Surrogate-model predictions

1. Nb3Sn(110) with a Ti3SiC2(0001) overlayer: surrogate r2SCAN+rVV10 ideal work of separation 5.18 J m⁻²
2. BaS3(100) with a ThNi2(0001) overlayer: surrogate r2SCAN+rVV10 (remark: this method failed a lab check: work of separation) ideal work of separation 3.95 J m⁻²
3. CuS(0001) with a monoclinic MoO2(010) overlayer: surrogate r2SCAN+rVV10 ideal work of separation 0.76 J m⁻²
4. BaCu4S3(010) with an IrO2(110) overlayer: surrogate r2SCAN+rVV10 (remark: this method failed a lab check: work of separation) ideal work of separation 1.04 J m⁻²
5. Ba3SnO(100) with a ZrW2(110) overlayer: surrogate r2SCAN+rVV10 ideal work of separation 2.22 J m⁻²
6. Cu2GeS3(010) with a VN(100) overlayer: surrogate r2SCAN+rVV10 (remark: this method failed a lab check: work of separation) ideal work of separation 1.04 J m⁻²
7. Ni3P(101) with a Pd(100) overlayer: surrogate r2SCAN+rVV10 ideal work of separation 3.62 J m⁻²
8. I4/mmm NbGa3(101) on I4/mcm Ta2B(211): surrogate r2SCAN+rVV10 ideal work of separation 3.89 J m⁻²